Surrogate-model predictions

[ML-estimated DFT (r2SCAN)] wurtzite BeO, interstitial N diffusion, charge state 0: migration barrier = 1.72 eV